BaNb2O6 (P4mm, no. 99) / ML-DFT-r2SCAN / incompressibility: 139 GPa
CaCrPdSi2 (P-4m2, no. 115) / ML-DFT-r2SCAN / incompressibility: 98 GPa
UPdCu4 (F-43m) / ML-DFT-r2SCAN / incompressibility: 142 GPa
Fe5(SeO3)6Cl2 (P1, no. 1) / ML-r2SCAN+U+rVV10 / incompressibility: 43.3 GPa